Estimates, from a fitted model

compound | ML-estimated indentation hardness [gigapascals]
Sc0.51Ti0.49B2: 22
Re0.85Ru0.15: 6.4
PrHfTiNbC4: 18
ZrCoGe: 9
HfZrCr: 4.3
Zr0.78Y0.22O1.926: 12
ScCa: 0.56
I4/mmm GePt2: 4.1
Mn5B3: 15
CoTe1.6815O0.0885: 4.0
Zr2SAl: 4.5
Mn0.962Fe1.3Cu0.027Ir0.012Pt1.699: 3.7
EuLaAgS3: 1.8
Cd0.85Mg0.15O: 4.6
Zr2C: 7.8
TiGe: 8